# Output of a DFT surrogate for known or invented materials (not calculations)

- tetragonal SrHg2B12O21 in P4/mmm: ML-r2SCAN bulk modulus B 93 GPa
- trigonal Pd5As3 in P3121: ML-r2SCAN+rVV10 bulk modulus B 145 GPa